These calculated values have been blurred a little, so none is exact

Within approximate HSE06, a nearest-neighbor pair of a lithium interstitial and lutetium on the hafnium site in monoclinic HfO2 is found to have a stabilization energy of the pair in Lu_Hf(0) + Li_i(+1) → Lu_Hf–Li_i(+1) of 0.23 eV.
Ga on Si's site next to a vacancy of Si in silicon was studied in approximate HSE06, where its binding energy (positive if they attract) (Ga_Si(-1) + v_Si(+1) → Ga_Si–v_Si(0)) equals 1.53 eV.
Within approximate HSE06, the nearest-neighbour configuration of Mg occupying one Ga site and O substituting for N in wurtzite GaN [P63mc] is found to have a binding energy of the pair in charge state 0 of 0.76 eV.